Formula & Space group & System & Theory & Remark & Result \\
\hline
Cu₃Sn(100)/BaMg₂As₂(0001) interface & - & - & ML-r²SCAN+rVV10 & this method failed a lab check & work of separation 1.1 J m⁻² \\
Ge/a-LuO₁.₀₉N₀.₂₇ interface & - & - & ML-r²SCAN with hybrid band edges & a learned potential made the glass; this method failed a lab check & electron barrier height 2.1 eV \\
β-AlGaO₃/β-Ga₂O₃, strained to β-AlIn₀.₂₅Ga₀.₇₅O₃ (2̄01) & - & - & an ML model of a dielectric-dependent hybrid + SOC & this method failed a lab check & conduction band lineup (β-Ga₂O₃ measured from β-AlGaO₃) -0.8 eV \\
amorphous Si71Al17La12 oxynitride with 15% N & - & - & ML-r2SCAN & a learned potential made the glass & estimated E_g including tail states 3.6 eV \\
amorphous Te₃₄S₂₄Sb₂₂As₂₀ & - & - & an ML model of a learned potential & - & mass density (ρ) 5.0 g/cm³ \\
tetragonal CaPd₂SnGa & P4/nmm & - & ML-r2SCAN & - & E_f -0.7 eV atom⁻¹ \\
PbSn₀.₇₅Zr₀.₂₅O₃/SrSn₀.₇₅Zr₀.₂₅O₃, strained to Ba₀.₅Pb₀.₅TiO₃ (001) & - & - & an ML model of a dielectric-dependent hybrid + SOC & this method failed a lab check & valence band lineup (PbZr₀.₂₅Sn₀.₇₅O₃ measured from SrZr₀.₂₅Sn₀.₇₅O₃) 1.2 eV \\
orthorhombic Bi₂S₃ & Pnma & tungsten on the bismuth site & ML-HSE06 & further charges may be stable & ε(0/+) − E_v 1.4 eV \\
monoclinic Li₂CePuSe₄ & P2/m & antisite selenium on the plutonium sublattice, defect formation energy minimized over growth conditions & ML-r²SCAN with HSE06 band edges & further charges may be stable & energy of defect formation with the Fermi level at the gap centre 1.7 eV \\
Ga₀.₆₈₇₅In₀.₃₁₂₅As/GaSb₀.₁₈₇₅As₀.₈₁₂₅, strained to GaAs (001) & - & - & ML-HSE06 + SOC & this method failed a lab check & conduction band lineup (GaAs₀.₈₁₂₅Sb₀.₁₈₇₅ measured from In₀.₃₁₂₅Ga₀.₆₈₇₅As) 0.3 eV \\
tetragonal SrPtSe₂(114) surface & P4₂/mmc & - & ML-r2SCAN & - & VBM depth below vacuum 4.6 eV \\
triclinic C₁₄Cl₃₈Bi₈NiO₁₂ & P1̄ & - & ML-r²SCAN+rVV10 & - & m_h* 12 m₀ \\
Cu(111)/PdS₂ monolayer contact & - & - & ML-r²SCAN+rVV10 & - & unrelaxed work of separation W_sep 1.3 J m⁻² \\
amorphous Si₀.₄₆Sc₀.₂₈Mg₀.₂₆O₁.₁N₀.₃₃ & - & - & ML-r2SCAN & a learned potential made the glass & estimated E_g including tail states 3.3 eV \\
P63/mmc Zr(0001) on R-3m B(10-11), fit 2 & - & - & ML-r²SCAN+rVV10 with HSE06 band edges & this method failed a lab check & electron injection barrier 1.1 eV \\
4H-SiC(0001̄) with a RhSn overlayer & - & - & ML-r2SCAN & - & interfacial energy γ 1.3 J m⁻² \\